Estimates only: a machine-learned model predicted what each named method would give, and no value below is a calculation or measurement. Some random noise has been added.

Modelling one Mo atom in an interstitial position and the Ru interstitial on neighbouring sites in ZnS with estimated HSE06, one finds that the pairing energy (isolated neutral defects minus neutral pair, positive if bound) is 2.58 eV.
The pair binding energy (energy of the isolated neutral defects minus that of the neutral pair) for one La atom in place of a host Ti atom in the first coordination shell of the Pt_i defect in tetragonal SrTiO3, according to estimated HSE06, is 3.34 eV.
For a system consisting of Cl substituting for S and a single P atom replacing Zn on neighbouring sites in zinc-blende ZnS, the estimated HSE06 neutral-state binding energy is about 1.4 eV.
Turning to a single Hf interstitial directly beside a single Zr interstitial in SiO2 (P3221), the estimated HSE06 pair binding energy (neutral charge states, negative if unbound) amounts to 0.9 eV.
Estimated HSE06 | the nearest-neighbour configuration of one Sc atom in an interstitial position and one Hf atom in place of a host W atom in bulk 2H-WS2 | defect-pair binding energy (all species neutral, positive for attraction) | 2.1 eV
[estimated HSE06] The pair binding energy (neutral charge states, negative if unbound) for one vanadium atom in an interstitial position immediately neighbouring Re on the Hf sublattice in polar orthorhombic HfO2 is about 6.32 eV.
